Rough figures, taken from calculations and perturbed at random

{"formula": "2H-MoS2", "case": "complex of a sulfur vacancy and a niobium dopant on a molybdenum site", "xc": "approximate hybrid DFT (HSE06)", "transition level above valence band (0/-1) [eV]": -0.18}
{"formula": "sapphire (Al2O3)", "case": "complex of hydrogen in an interstitial position and a carbon dopant on an oxygen site", "xc": "approximate hybrid DFT (HSE06)", "transition level above valence band (+3/+1) [eV]": 2.17}